CdS (000-1) with a NiGe overlayer
functional: ML-r2SCAN
interface energy: 1.1 J/m²

F-terminated diamond (110) with an YIr overlayer
functional: ML-r2SCAN
interface energy: -5.0 J/m²

GdSi on CdS(0001)
functional: ML-r2SCAN
interface energy: -1.6 J/m²

α-Ga₂O₃ (0001) with a TiNi₂Ga overlayer
functional: ML-r2SCAN
interface energy: -0.4 J/m²

ScNi5 on InGaAs2(001)
functional: ML-r2SCAN
interface energy: 0.2 J/m²

InAlAs₂ (110) with a TiRh₃ overlayer
functional: ML-r2SCAN
interface energy: 0.4 J/m²

AlGaN₂ (10-10) with an AuSn overlayer
functional: ML-r2SCAN
interface energy: 1.6 J/m²

BeTe (110) with a TiAl overlayer
functional: ML-r2SCAN
interface energy: 0.7 J/m²

SrSi on β-Ga2O3(100)
functional: ML-r2SCAN
interface energy: -3.1 J/m²

4H-SiC (0001) with a Mo₃Os overlayer
functional: ML-r2SCAN
interface energy: 1.8 J/m²

VSn2 on O-terminated diamond(111)
functional: ML-r2SCAN
interface energy: -3.7 J/m²

InAs (110) with a Cr₃Ga overlayer
functional: ML-r2SCAN
interface energy: 1.6 J/m²